Properties predicted by machine learning (not first-principles results):

compound  functional  remark  result
AlGaN (18.75% Al)/In₀.₁₂₅Al₀.₇₅Ga₀.₁₂₅N heterojunction (substrate: Al₀.₅Ga₀.₅N(0001))  ML-HSE06 + SOC  this method failed a lab check  hole barrier from Al₀.₁₈₇₅Ga₀.₈₁₂₅N into In₀.₁₂₅Al₀.₇₅Ga₀.₁₂₅N 0.24 eV
GaSb/InGaSb (12.5% In) heterojunction (substrate: InAs(001))  ML-HSE06 + SOC  this method failed a lab check  hole barrier from GaSb into In₀.₁₂₅Ga₀.₈₇₅Sb -0.06 eV
SiGe (25% Ge)/SiGe (84.375% Ge) heterojunction (substrate: Ge(001))  ML-HSE06 + SOC  this method failed a lab check  hole barrier from Si₀.₇₅Ge₀.₂₅ into Si₀.₁₅₆₂₅Ge₀.₈₄₃₇₅ -0.31 eV
HgS/HgCdS (56.25% Hg) heterojunction (substrate: InP(110))  ML-HSE06 + SOC  this method failed a lab check  hole barrier from HgS into Hg₀.₅₆₂₅Cd₀.₄₃₇₅S 0.23 eV